RbSrTlWO6 (space group Pbca) by ML-r2SCAN meta-GGA -> average lattice thermal conductivity κ_L at 300 K without isotope scattering (Boltzmann transport equation, r2SCAN) 1.4 W m⁻¹ K⁻¹
LaO2 (space group C2/c), at 300 K by ML-r2SCAN meta-GGA -> lattice contribution to thermal conductivity in the isotopically pure limit 8 W m⁻¹ K⁻¹
Tl2SiTe2Se (space group Cmc21), at 300 K by ML-r2SCAN meta-GGA -> lattice contribution to thermal conductivity in the isotopically pure limit 0.30 W m⁻¹ K⁻¹
TaRhSn (space group Cm), at 300 K by ML-r2SCAN meta-GGA -> lattice contribution to thermal conductivity in the isotopically pure limit 15 W m⁻¹ K⁻¹
Sr3CdPtO6 (space group R-3c) by ML-r2SCAN meta-GGA -> average lattice thermal conductivity κ_L at 300 K without isotope scattering (Boltzmann transport equation, r2SCAN) 4 W m⁻¹ K⁻¹
NaEr(PO4)F (space group C2/m), at 300 K by ML-r2SCAN meta-GGA -> lattice contribution to thermal conductivity in the isotopically pure limit 1.9 W m⁻¹ K⁻¹
Ga8Si7CO28 (space group P1), at 300 K by ML-r2SCAN meta-GGA -> lattice contribution to thermal conductivity in the isotopically pure limit 8 W m⁻¹ K⁻¹
PbTe2O6 (space group P-31m), at 300 K by ML-r2SCAN meta-GGA -> lattice contribution to thermal conductivity in the isotopically pure limit 2.9 W m⁻¹ K⁻¹
LaGdMo2N6 (space group P1), temperature: 300 by ML-r2SCAN meta-GGA -> average lattice thermal conductivity κ_L at 300 K without isotope scattering (Boltzmann transport equation, r2SCAN) 4 W m⁻¹ K⁻¹
NaReSiO6 (space group P21/c) by ML-r2SCAN meta-GGA -> average lattice thermal conductivity κ_L at 300 K without isotope scattering (Boltzmann transport equation, r2SCAN) 1.3 W m⁻¹ K⁻¹
Tl2SeS2 (space group I41md) by ML-r2SCAN meta-GGA -> average lattice thermal conductivity κ_L at 300 K without isotope scattering (Boltzmann transport equation, r2SCAN) 0.4 W m⁻¹ K⁻¹
K2ZnGeS4 (space group Pmn21), temperature: 300 by ML-r2SCAN meta-GGA -> average lattice thermal conductivity κ_L at 300 K without isotope scattering (Boltzmann transport equation, r2SCAN) 1.2 W m⁻¹ K⁻¹
Li3FeMo2O6(VO4)2 (space group P-1), at 300 K by ML-r2SCAN meta-GGA -> lattice contribution to thermal conductivity in the isotopically pure limit 1.6 W m⁻¹ K⁻¹
ScSiP2F (space group Pca21), temperature: 300 by ML-r2SCAN meta-GGA -> average lattice thermal conductivity κ_L at 300 K without isotope scattering (Boltzmann transport equation, r2SCAN) 7 W m⁻¹ K⁻¹
Rb4CdBr6 (space group R-3c), at 300 K by ML-r2SCAN+rVV10 -> lattice contribution to thermal conductivity in the isotopically pure limit 0.5 W m⁻¹ K⁻¹
Al2V2RuWO10 (space group R32), at 300 K by ML-r2SCAN meta-GGA -> lattice contribution to thermal conductivity in the isotopically pure limit 14 W m⁻¹ K⁻¹
HgMnCr4S8 (space group F-43m), at 300 K by ML-r2SCAN meta-GGA -> lattice contribution to thermal conductivity in the isotopically pure limit 7 W m⁻¹ K⁻¹
NaGdMo2O8 (space group I-4), at 300 K by ML-r2SCAN meta-GGA -> lattice contribution to thermal conductivity in the isotopically pure limit 2.5 W m⁻¹ K⁻¹
Ag2CrV2S6 (space group C2/m), at 300 K by ML-r2SCAN meta-GGA -> lattice contribution to thermal conductivity in the isotopically pure limit 3.0 W m⁻¹ K⁻¹
AcLaRh2O6 (space group R-3), at 300 K by ML-r2SCAN meta-GGA -> lattice contribution to thermal conductivity in the isotopically pure limit 4 W m⁻¹ K⁻¹
CaZrSi5Sb6O22 (space group C2) by ML-r2SCAN meta-GGA -> average lattice thermal conductivity κ_L at 300 K without isotope scattering (Boltzmann transport equation, r2SCAN) 1.5 W m⁻¹ K⁻¹
MgBiF6 (space group Pc), at 300 K by ML-r2SCAN+U -> lattice contribution to thermal conductivity in the isotopically pure limit 1.9 W m⁻¹ K⁻¹
Sb4OsBr4 (space group Fmm2), at 300 K by ML-r2SCAN+rVV10 -> lattice contribution to thermal conductivity in the isotopically pure limit 1.2 W m⁻¹ K⁻¹
GdFe3RhAs12 (space group R-3), temperature: 300 by ML-r2SCAN meta-GGA -> average lattice thermal conductivity κ_L at 300 K without isotope scattering (Boltzmann transport equation, r2SCAN) 2.4 W m⁻¹ K⁻¹